# A fitted model's guesses

## ZnSb2 in P21/c
ML-r2SCAN+rVV10 results
estimated band gap: 0.42 eV

## fcc Cu(110) deposited on orthorhombic NiSi(001)
ML-r2SCAN+rVV10 results
remark: this method failed a lab check
work of separation per unit area: 3.34 J m-2

## Al(001)/NaF(001) (rock salt structure) interface
ML-r2SCAN+rVV10 results
remark: this method failed a lab check
interface separation energy: 0.28 J m-2

## V3Sn/InAlP2(001) interface
ML-r2SCAN with HSE06 band edges results
remark: this method failed a lab check
n-type barrier height: 1.06 eV